{"compound": "La3Zr3TaSb2O18", "space_group": "Pna21", "method": "ML-r²SCAN", "estimated bandgap [eV]": 3.80}
{"compound": "orthorhombic CuYTe₂", "space_group": "Pnma, no. 62", "method": "ML-r2SCAN+rVV10", "estimated bandgap [eV]": 0.88}
{"compound": "tetragonal TiZn₃Cr₄In₈", "space_group": "I-4m2, no. 119", "method": "ML-r²SCAN", "estimated bandgap [eV]": 0.00}
{"compound": "orthorhombic CrPt₆Cu₅", "space_group": "Cmmm, no. 65", "method": "ML-r²SCAN", "estimated bandgap [eV]": 0.00}
{"compound": "tetragonal Mg₂TiPd₃Sn₄", "space_group": "P-4m2, no. 115", "method": "ML-r²SCAN", "estimated bandgap [eV]": 0.00}
{"compound": "triclinic TlV₈Se₁₄S₂", "space_group": "P1, no. 1", "method": "ML-r²SCAN", "estimated bandgap [eV]": 0.00}
{"compound": "orthorhombic U₂In₃Sn₃", "space_group": "Pmmm, no. 47", "method": "ML-r2SCAN+rVV10", "estimated bandgap [eV]": 0.00}
{"compound": "monoclinic V₄GeO₈", "space_group": "C2/m, no. 12", "method": "ML-r2SCAN+U", "estimated bandgap [eV]": 0.76}
{"compound": "CrSb2O4", "space_group": "I41/a", "method": "ML-r2SCAN+U", "estimated bandgap [eV]": 0.82}
{"compound": "CrTi4Se8", "space_group": "C2/m", "method": "ML-r²SCAN", "estimated bandgap [eV]": 0.00}
{"compound": "monoclinic Na₃Cr₁₁S₁₈", "space_group": "C2/m, no. 12", "method": "ML-r²SCAN", "estimated bandgap [eV]": 1.06}
{"compound": "monoclinic Rh₄Ni₁₀Au₂₁", "space_group": "C2/m, no. 12", "method": "ML-r²SCAN", "estimated bandgap [eV]": 0.00}
{"compound": "tetragonal V₈In", "space_group": "I4/mmm, no. 139", "method": "ML-r²SCAN", "estimated bandgap [eV]": 0.00}
{"compound": "monoclinic ZnScF₅", "space_group": "C2/c, no. 15", "method": "ML-r²SCAN", "estimated bandgap [eV]": 6.08}
{"compound": "Ti6Al3ZnInIr", "space_group": "P-3m1", "method": "ML-r²SCAN", "estimated bandgap [eV]": 0.00}
{"compound": "orthorhombic Sr₂BiMnSe₅", "space_group": "Cmc2₁, no. 36", "method": "ML-r2SCAN+rVV10", "estimated bandgap [eV]": 0.00}
{"compound": "tetragonal Fe₂OsO₆", "space_group": "P4₂/mnm, no. 136", "method": "ML-r2SCAN+U", "estimated bandgap [eV]": 0.00}
{"compound": "triclinic MgGa₃As₃Se", "space_group": "P-1, no. 2", "method": "ML-r²SCAN", "estimated bandgap [eV]": 1.14}
{"compound": "monoclinic Na₂Pd(NO₃)₄", "space_group": "P2₁/c, no. 14", "method": "ML-r²SCAN", "estimated bandgap [eV]": 2.26}
{"compound": "rhombohedral Zr₂ScPtFe₄Os₄", "space_group": "R-3m, no. 166", "method": "ML-r²SCAN", "estimated bandgap [eV]": 0.00}
{"compound": "TaWC", "space_group": "P31m", "method": "ML-r²SCAN", "estimated bandgap [eV]": 0.00}
{"compound": "LaSeSiO5", "space_group": "P61", "method": "ML-r²SCAN", "estimated bandgap [eV]": 3.12}
{"compound": "cubic NaMg₃InTe₅", "space_group": "P2₁3, no. 198", "method": "ML-GGA-PBEsol", "estimated bandgap [eV]": 1.55}
{"compound": "monoclinic Hf₂Zr₂C₃", "space_group": "C2/m, no. 12", "method": "ML-GGA-PBEsol", "estimated bandgap [eV]": 0.00}
{"compound": "trigonal NaLi₃Th₂Zr₆Te₈Se₄", "space_group": "P-3m1, no. 164", "method": "ML-r²SCAN", "estimated bandgap [eV]": 0.00}
{"compound": "trigonal Fe₃CoC₄", "space_group": "P3, no. 143", "method": "ML-GGA-PBEsol", "estimated bandgap [eV]": 0.00}
{"compound": "orthorhombic CsZn₂InSe₄", "space_group": "Pmn2₁, no. 31", "method": "ML-r2SCAN+rVV10", "estimated bandgap [eV]": 1.77}
{"compound": "V3Al2", "space_group": "I4/mmm", "method": "ML-r²SCAN", "estimated bandgap [eV]": 0.00}
{"compound": "NaYCd2S4", "space_group": "P1", "method": "ML-r2SCAN+rVV10", "estimated bandgap [eV]": 2.23}
{"compound": "monoclinic NaRb₂Li₂GaSeS₃", "space_group": "P2₁/c, no. 14", "method": "ML-r²SCAN", "estimated bandgap [eV]": 3.26}
{"compound": "orthorhombic NbMo₃Te₆", "space_group": "Pmma, no. 51", "method": "ML-r2SCAN+rVV10", "estimated bandgap [eV]": 0.00}
{"compound": "triclinic Ti₆V₃Zn₈Si₃Ni₄", "space_group": "P1, no. 1", "method": "ML-r²SCAN", "estimated bandgap [eV]": 0.00}